Throughout this document, values are a machine-learned model's estimates of what the named functional would produce, not calculations or measurements. Some random noise has been added.

Going by estimated r2SCAN, the work of separation (relaxed, with the impurity staying on whichever surface gives the lower energy) for the interface between Be(0001) and B-ended NbB2(0001) (aluminium diboride structure) containing Mg at 0.38 monolayer coverage (remark: not checked against measurements) should be about 1.9 J/m2.
Note that the estimated HSE06 neutral-state binding energy for one Zn atom in an interstitial position as a nearest neighbour of a single Al interstitial in Si is 0.7 eV.
The table lists the estimated HSE06 neutral complex binding energy for the 1NN complex of a substitutional Pt atom with the O_i defect in Si as 0.24 eV.
When interstitial O at the boundary between Si(001) and a film of W (remark: an idealized interface) is treated with estimated r2SCAN, the dopant segregation energy (positive if the dopant prefers the semiconductor interior to every interface site) is -0.6 eV.
